# Predictions of a model fitted to DFT for possibly hypothetical materials (not first-principles results)

Ru7Bi4S4 in C2/m, monoclinic, sulfur diffusing interstitially, path: the easiest by ML-r2SCAN on a learned potential's paths => migration barrier 0.87 eV
Ta2CoRu2O10 in P4_2/mnm, tetragonal by ML-r²SCAN => estimated band gap 0.06 eV
Pd in Fm-3m, dilute Nb solute by ML-r²SCAN => heat of solution from its element -2.61 eV
AgCo6 in C2/m, (010) surface by ML-RPBE => adsorption energy of O by RPBE 0.12 eV
Y5MgZn5Pt in C2, monoclinic by ML-r²SCAN => bulk modulus 69 GPa
GaGeO3 in P-31m by ML-r²SCAN => electronic permittivity 3.67
Cmcm YGe(010) on Fm-3m Nd(111) by ML-r2SCAN+rVV10 (remark: this method failed a lab check) => work of separation 1.82 J/m²
HSI4N6 in P-1 by ML-r2SCAN+rVV10 => hole mass 1.56 m_e
actinium(III) chloride (AcCl3) in P6_3/m, hexagonal by ML-r2SCAN+rVV10 (remark: without LO-TO splitting) => highest zone-center phonon 237 cm⁻¹
a-Al–Sr–Zr–O (32 at.% Al, 7 at.% Sr, 2 at.% Zr and 59 at.% O) by ML-r²SCAN (remark: a learned potential made the glass) => static dielectric constant 9.7
Mo2Ni3Pt3 in Immm, orthorhombic by ML-r²SCAN => formation energy -0.18 eV per atom
Li2AlB5O10 in P21/c by ML-r2SCANh => formation energy -2.73 eV per atom
Ti3B4C in R-3m by ML-r²SCAN => shear modulus 247 GPa
MgZn3Se4 in P-43m, cubic, lithium dopant on a magnesium site (Li_{Mg}) by ML-HSE06 (remark: further charges may be stable) => transition level above valence band (0/-1) 0.26 eV
Al0.1875In0.8125As/InP0.8125As0.1875 interface, strained to InAs (001) by ML-HSE06 + spin-orbit coupling (remark: this method failed a lab check) => hole barrier from the first layer into the second 0.14 eV
LuYMo6(110) surface in Fm-3m, cubic by ML-r²SCAN => work function 3.60 eV